compound; symmetry; system; functional; remark; result
amorphous 66SnO₂–25CaO–9TeO₂ (mol%); -; -; ML-r²SCAN; a learned potential made the glass; static dielectric constant 14.2
SrLaGe6Pt8; C222; -; ML-r²SCAN; -; estimated band gap 0.00 eV
amorphous 82Ta₂O₅–18Bi₂O₃ (mol%); -; -; ML-r²SCAN+rVV10; a learned potential made the glass; formation energy -2.81 eV/atom
monolayer MoTe2 on VTe2; -; -; ML-r²SCAN+rVV10 with HSE06 band edges; this method failed a lab check; electron barrier 1.02 eV
ordered Nb₃Te₀.₅S₃.₅ (201̄) surface; C2/m, #12; -; ML-r²SCAN+rVV10; -; work function 4.65 eV
cubic AlP(100) on tetragonal ZnGeP₂(110); -; -; ML-r²SCAN+rVV10 with HSE06 band edges; -; valence offset (film less substrate) -0.87 eV
BL HgLaAsBr; -; -; ML-r²SCAN+rVV10; this method failed a lab check; work of separation 0.296 J/m²
C₇H₁₁NO₇; P2₁, #4; neutral vacancy on the N sublattice (V(N)), N-rich limit; ML-r²SCAN; -; defect formation energy 2.84 eV